Crystal; Symmetry; Method; Vibrational free energy (50 K) [meV/atom]
RbInGaS; I212121; ML-r2SCAN+rVV10; 23
KCrP2S7; C2; ML-DFT-r2SCAN; 47
SrMo3N6; Cmmm; ML-DFT-r2SCAN; 73
CsLaSiSe4; P21; ML-r2SCAN+rVV10; 26
PAs2O7; P21; ML-r2SCAN+U; 87
Cr(MoSe4)Se; C2/c; ML-r2SCAN+U; 31
CrZrTe; F-43m; ML-DFT-r2SCAN; 28
VGa2O3F3; P42/m; ML-r2SCAN+U; 66
Ba2Co2ClF7; P21/m; ML-r2SCAN+U; 39
SrB4Se7; Pmn21; ML-DFT-r2SCAN; 53
monoclinic double perovskite Sr2DyTaO6; -; ML-DFT-r2SCAN; 55
Sc(IO3)3; P63; ML-DFT-r2SCAN; 65
AgGeTcO6; P-31c; ML-DFT-r2SCAN; 67
Cu2O3F; Ama2; ML-r2SCAN+U; 67
Sr6HoSc(BO3)6; R-3; ML-DFT-r2SCAN; 87
Pr3CuSbO7; P63; ML-r2SCAN+rVV10; 53
BiBRuO6; P21/m; ML-r2SCAN+U; 81
Ca2TiSnPb2O10; P-1; ML-DFT-r2SCAN; 61
Sr2PdAuP2; P-6m2; ML-DFT-r2SCAN; 27
CaThV2O8; C2/c; ML-r2SCAN+U; 70
BaLi2HfNF9; I-4; ML-DFT-r2SCAN; 54
CdHPO3; R-3; ML-DFT-r2SCAN; 111
BaCaZrSe4; P63/m; ML-DFT-r2SCAN; 23
Ra3Te2O9; P63/mmc; ML-DFT-r2SCAN; 58